Estimates, from a fitted model

Columns: ML-estimated forbidden gap [electron volts]; ML-estimated modulus of compression [GPa]; ML-estimated heat of formation [eV atom⁻¹]; ML-estimated thermal conductivity [W/(m K)]
Zn0.92Ni0.08Te | 1.6 46 -0.52 3.27
Pr(AlS₂)₃ | 2.9 56 -1.64 1.19
CaMg₁.₅₅Zn₀.₄₅N₂ | 2.9 100 -0.91 4.72
NiS₁.₁₉Se₀.₈₁ | 0.27 80 -0.40 4.50
BaBr₁.₈₈F₀.₁₂ | 6.5 29 -2.72 0.87
Al₀.₁₃Ga₀.₈₇N | 3.6 200 -0.84 28.7
Rb2MgGe | 0.66 15 -0.24 1.15
Be₂Sn₂As₃P (#5) | 1.3 70 -0.21 7.7
LiGaSnS₄ | 3.0 31 -0.91 2.58
PbBr₄ | 2.1 11 -0.56 0.55
Ba₆Nb₂O₁₁ (#1) | 3.8 79 -3.12 1.24
In₂Bi₃Se₇Cl₀.₁₅I₀.₈₅ | 1.2 34 -0.45 0.471
BiErKS₃ | 1.6 39 -1.44 0.90
RbIrAsO4 | 2.2 57 -1.46 2.46
K₂.₁Na₀.₉B₆BrO₁₀ | 6.3 51 -2.59 2.01
CsSnBr₂F₀.₀₈Cl₀.₉₂ | 2.1 16 -1.47 0.434
CuFe₀.₉₄P₀.₀₆O₂ | 1.3 150 -1.35 5.9
Na₈MoS₆ | 1.8 30 -1.19 1.81
Sr₄PrB₃O₁₀ | 5.7 80 -3.22 1.41
Zn₀.₁Mn₂.₉O₄ | 2.2 170 -2.04 4.40
K₇TaP₄ | 1.5 20 -0.63 1.09
Nb₃Cl₄.₃Br₀.₇O₂ | 1.0 42 -1.86 2.14
Na₂KAs₀.₁Sb₀.₉ | 1.1 22 -0.55 1.19
TlPPbS1.6Se2.4 | 1.8 24 -0.40 0.52
Ge₀.₂Sn₀.₈O₂ | 3.8 220 -1.96 31.6
Ce₃CrCuO₇ | 1.7 140 -3.08 2.62
SnZr₀.₅₃Ti₀.₄₇Se₃ | 0.75 32 -0.99 0.78
Yb₄Si(SO)₄ | 2.4 110 -2.82 2.39
LaSCl₀.₇₇I₀.₂₃ | 3.6 54 -2.55 1.06
Na0.6Cd3Ag0.4PO6 | 3.4 110 -1.80 1.86
MoHg₃(TeBr₃)₂ | 2.2 19 -0.55 0.401
CdSnN₂ | 0.9 130 0.06 29.4